Formula	Symmetry	Theory	Reflectance at 633 nm [%]
Cu-Pt-Sn compound Cu₂PtSn₂	Cmc2₁, #36	ML-r²SCAN	66.4